Estimated by a model fitted to DFT

{"formula": "4H-SiC", "sg": "P63mc", "case": "Al replacing a C atom next to F on the C site", "xc": "ML-predicted HSE06", "energy released by the reaction Al_C(-1) + F_C(+1) → Al_C–F_C(0) [eV]": 1.74}
{"formula": "polar orthorhombic HfO2", "case": "Bi_i in charge state -1", "xc": "ML-estimated r2SCAN", "kinetic barrier to long-range diffusion [eV]": 1.09}